Crystal	Symmetry	System	Theory	Remark	Result
tetragonal Pt2V3Nb2Ta3	P4/mmm, no. 123	-	ML-r²SCAN	-	average elastic wave velocity v_m 2.90 km s⁻¹
Cr2GaSi3	P4mm	-	ML-r²SCAN	-	spin-orbit-corrected formation energy per atom -0.14 eV atom⁻¹
cubic Nb3MgAs4	Pm-3m, no. 221	neutral As vacancy (V_As)	ML-r²SCAN	-	total magnetic moment change ΔM upon vacancy formation 0.001 μ_B
tetragonal PdNi3Ca2As4	P-4m2, no. 115	-	ML-r²SCAN	-	Pugh ratio (K/G) 3.07
rhombohedral InCsF6	R-3m, no. 166	-	ML-r²SCAN shifted to the HSE06 gap	-	lowest photon energy with direct absorption coefficient α_dir ≥ 10 μm⁻¹ 5.11 eV
monoclinic Pt2CoFe4Ga3Ti2Hf2	Pc, no. 7	-	ML-r²SCAN	-	longitudinal acoustic velocity 4.85 km s⁻¹
tetragonal Ba2TeSe	P41, no. 76	at 300 K	ML-r²SCAN+rVV10	-	median group velocity of heat-carrying phonons 1.61 km s⁻¹
glassy Y-Si-Ge-O (cation ratio Y:Si:Ge = 46:30:24)	-	-	ML-r²SCAN+rVV10	a learned potential made the glass	average cation CN 5.30
glassy Zr16Al13.6B11.5O37.1N21.8	-	-	ML-r²SCAN with HSE06's shift	a learned potential made the glass; this method failed a lab check	refractive index at 633 nm 2.110
tetragonal Ti3Po	I-4, no. 82	-	ML-r²SCAN	-	D(E_F) 0.662 per eV per atom
trigonal Pd2GeO6	P-31m, no. 162	-	ML-r²SCAN	-	ionic dielectric constant 5.6
triclinic Ba2Ra4SiBiS2	P1, no. 1	-	ML-r²SCAN+rVV10 shifted to the HSE06 gap	-	lowest photon energy with direct absorption coefficient α_dir ≥ 1 μm⁻¹ 0.91 eV
BaTiSi3O9(11-20) [P-6c2] on calcium dialuminate (110) [C2/c], coincidence cell 2	-	-	ML-r²SCAN+rVV10	-	potential step due to the interface dipole 1.26 eV
NdNiGe	P4/nmm	-	ML-r²SCAN	-	total density of states (TDOS) at E_F 0.83 per eV per atom
orthorhombic Mo3HfRb8S16	Pnma, no. 62	at 300 K	ML-r²SCAN+rVV10	-	90% thermal conductivity accumulation frequency 63.8 cm^-1
CaNiSbP2S3O6	P-1	-	ML-r²SCAN	-	E_coh per atom 4.74 eV atom⁻¹
Ba9La3Ce8Al4O36	P-3m1	-	ML-r²SCAN	-	net magnetization 0.000 μB/atom
triclinic AlIn2Se2BrCl4	P-1, no. 2	-	ML-r²SCAN+rVV10	-	C13 11 GPa
monoclinic Nb2ZnSr3O9	P21, no. 4	-	ML-r²SCAN shifted to the HSE06 gap	-	real part of the refractive index for E ∥ c at 589 nm 2.10
YIrPtPb2	P4/nmm	-	ML-r²SCAN	-	550 nm reflectance 51.1 %
tantalum pentoxide (111) with a ruthenium aluminide (110) overlayer	-	-	ML-r²SCAN+rVV10	this method failed a lab check	interfacial work of adhesion (bounded above by 2γ of the metal) 1.30 J/m²
tetragonal Ag4Co3Ga2AlMg3	I4mm, no. 107	-	ML-r²SCAN	-	mass density 7.14 g/cm³
P3AsO9	Cc	-	ML-r²SCAN	-	splitting of the top two valence bands 0.007 eV
monoclinic Ga9Mn2Cr	P21/c, no. 14	-	ML-r²SCAN	-	Im ε_inter at ħω = 1.5 eV 27.6